Machine-learning estimates, not calculations

| Crystal | Method | Remark | Work of separation W_sep [J m⁻²] |
|---|---|---|---|
| Fe(110) on RuB2(210) (ruthenium diboride structure) | surrogate r2SCAN+rVV10 | this method has passed no lab check, and failed one on pairs that react | 3.85 |
| film of tetragonal titanium trialuminide (112) on monoclinic molybdenum dioxide (100) | surrogate r2SCAN+rVV10 | - | 2.41 |
| film of trigonal CaMg2Bi2 (0001) on orthorhombic calcium chloride (100) | surrogate r2SCAN+rVV10 | - | 0.39 |
| film of GdFeO3-type SRO (100) on face-centered cubic aluminum (111) | surrogate r2SCAN+rVV10 | - | 2.54 |
| film of tetragonal palladium sulfide (110) on chalcopyrite-type zinc tin antimonide (110) | surrogate r2SCAN+rVV10 | - | 0.97 |
| film of tantalum nitride (11-20) [P-62m] on hexagonal ruthenium (0001) | surrogate r2SCAN+rVV10 | - | 3.13 |
| film of tetragonal barium calcium tungstate (001) on cubic zinc selenide (110) | surrogate r2SCAN+rVV10 | - | 0.72 |
| film of cubic AuZn (111) on trigonal AgScSe2 (10-10) | surrogate r2SCAN+rVV10 | this method failed a lab check: work of separation | 1.13 |